Machine-learning estimates for possibly hypothetical materials

When the (0001) RuPoBr<sub>6</sub> surface in R-3, rhombohedral (from the bulk band edges) is calculated with ML-r²SCAN+rVV10, the ionization potential (IP) is 5.9 eV. When the (001) surface of Sr2MoO5 in Pnma (from the bulk band edges) is calculated with ML-HSE06 hybrid DFT, the ionization potential (IP) is 5.1 eV. When the (110) surface of Li2Cr2TeO6 in C2/m (from the bulk band edges) is calculated with ML-HSE06 hybrid DFT, the ionization potential (IP) is 5.9 eV. We ran ML-HSE06 hybrid DFT on the (1 1 0) GaGeMoO<sub>6</sub> surface in P4<sub>2</sub>nm, tetragonal (from the bulk band edges) and found that its ionization potential (IP) is 7.8 eV. When the (0 0 1) Cs<sub>2</sub>FeH<sub>4</sub>F<sub>10</sub> surface in P2<sub>1</sub>/c, monoclinic (from the bulk band edges) is calculated with ML-r²SCAN+U, the ionization potential (IP) is 8.5 eV. We ran ML-r2SCAN meta-GGA on the (01-11) Cs<sub>3</sub>NaW<sub>2</sub>O<sub>8</sub> surface in P-3m1, trigonal (from the bulk band edges) and found that its ionization potential (IP) is 5.7 eV. When the (11-20) YCl<sub>3</sub> surface in P6<sub>3</sub>/m, hexagonal (from the bulk band edges) is calculated with ML-r²SCAN+rVV10, the ionization potential (IP) is 8.4 eV. We ran ML-HSE06 hybrid DFT on the (1 1 3) Cu<sub>3</sub>GeO<sub>5</sub> surface in Pmma, orthorhombic (from the bulk band edges) and found that its ionization potential (IP) is 7.1 eV. We ran ML-HSE06 hybrid DFT on the (1 0 0) LaTa<sub>4</sub>V<sub>3</sub>Cd<sub>4</sub>O<sub>20</sub> surface in P2<sub>1</sub>, monoclinic (from the bulk band edges) and found that its ionization potential (IP) is 5.4 eV. We ran ML-r2SCAN meta-GGA on the (111) surface of Sn3Ge5Si2O20 in P2 (from the bulk band edges) and found that its ionization potential (IP) is 8.2 eV. When the (1 0 1) surface of Cs<sub>3</sub>(HSO<sub>4</sub>)(SO<sub>4</sub>) in P2<sub>1</sub>/m, monoclinic (from the bulk band edges) is calculated with ML-HSE06 hybrid DFT, the ionization potential (IP) is 6.8 eV. We ran ML-r²SCAN+U on the (1 0 0) RbIrV<sub>2</sub>O<sub>7</sub> surface in P2/c, monoclinic (from the bulk band edges) and found that its ionization potential (IP) is 3.4 eV. When the (10-11) surface of TlInO2 in R32 (from the bulk band edges) is calculated with ML-HSE06 hybrid DFT, the ionization potential (IP) is 5.4 eV. When the (1 1 2) HfSn<sub>7</sub>O<sub>16</sub> surface in Immm, orthorhombic (from the bulk band edges) is calculated with ML-HSE06 hybrid DFT, the ionization potential (IP) is 8.7 eV. When the (0 1 1) Bi<sub>2</sub>AsS<sub>2</sub> surface in P-1, triclinic (from the bulk band edges) is calculated with ML-HSE06 hybrid DFT, the ionization potential (IP) is 4.8 eV. We ran ML-r²SCAN+rVV10 on the (1 2 1) BaPO<sub>3</sub>F surface in P2<sub>1</sub>/c, monoclinic (from the bulk band edges) and found that its ionization potential (IP) is 7.3 eV. When the (2 0 1) Gd<sub>8</sub>Ga<sub>7</sub>BO<sub>24</sub> surface in P-1, triclinic (from the bulk band edges) is calculated with ML-r2SCAN meta-GGA, the ionization potential (IP) is 6.9 eV. When the (11-20) LuSc(BO<sub>3</sub>)<sub>2</sub> surface in R-3, rhombohedral (from the bulk band edges) is calculated with ML-r²SCAN+U, the ionization potential (IP) is 7.5 eV. When the (02-21) Ra<sub>3</sub>Mo<sub>2</sub>O<sub>9</sub> surface in R-3m, rhombohedral (from the bulk band edges) is calculated with ML-HSE06 hybrid DFT, the ionization potential (IP) is 6.8 eV. When the (1 1 1) BiYO<sub>3</sub> surface in C2/c, monoclinic (from the bulk band edges) is calculated with ML-r2SCAN meta-GGA, the ionization potential (IP) is 5.5 eV. When the (2 1 0) K<sub>2</sub>Na(NO<sub>3</sub>)(HNO<sub>3</sub>)·2H<sub>2</sub>O surface in Pnma, orthorhombic (from the bulk band edges) is calculated with ML-HSE06 hybrid DFT, the ionization potential (IP) is 7.1 eV. When the (0 0 1) MgGaF<sub>5</sub> surface in C222<sub>1</sub>, orthorhombic (from the bulk band edges) is calculated with ML-HSE06 hybrid DFT, the ionization potential (IP) is 12.0 eV. We ran ML-r2SCAN meta-GGA on the (0 1 0) KCu(SO<sub>4</sub>)<sub>2</sub> surface in P-1, triclinic (from the bulk band edges) and found that its ionization potential (IP) is 8.0 eV. We ran ML-HSE06 hybrid DFT on the (10-11) SiO<sub>2</sub> surface in P6<sub>1</sub>, hexagonal (from the bulk band edges) and found that its ionization potential (IP) is 10.0 eV. We ran ML-r2SCAN meta-GGA on the (1 1 0) Na<sub>2</sub>Cu<sub>2</sub>TeO<sub>6</sub> surface in C2/m, monoclinic (from the bulk band edges) and found that its ionization potential (IP) is 5.2 eV. When the (2 1 0) ordered AlSb<sub>0.75</sub>As<sub>0.25</sub> surface in P-43m, cubic (from the bulk band edges) is calculated with ML-r²SCAN+rVV10, the ionization potential (IP) is 5.1 eV. We ran ML-HSE06 hybrid DFT on the (0 1 0) NaAuO<sub>2</sub> surface in Cmcm, orthorhombic (from the bulk band edges) and found that its ionization potential (IP) is 5.2 eV. We ran ML-HSE06 hybrid DFT on the (01-13) InCrSnF<sub>6</sub> surface in P3m1, trigonal (from the bulk band edges) and found that its ionization potential (IP) is 6.2 eV. When the (10-10) Rb<sub>3</sub>Bi<sub>2</sub>Cl<sub>9</sub> surface in P-3m1, trigonal (from the bulk band edges) is calculated with ML-r²SCAN+rVV10, the ionization potential (IP) is 6.3 eV. When the (3 0 -1) Rb<sub>2</sub>Si<sub>2</sub>O<sub>5</sub> surface in C2/c, monoclinic (from the bulk band edges) is calculated with ML-r2SCAN meta-GGA, the ionization potential (IP) is 5.7 eV. When the (0001) Tl<sub>4</sub>V<sub>2</sub>O<sub>7</sub> surface in P-3m1, trigonal (from the bulk band edges) is calculated with ML-r2SCAN meta-GGA, the ionization potential (IP) is 5.3 eV. We ran ML-r2SCAN meta-GGA on the (0 0 1) Y<sub>2</sub>SiO<sub>5</sub> surface in C2/c, monoclinic (from the bulk band edges) and found that its ionization potential (IP) is 5.9 eV.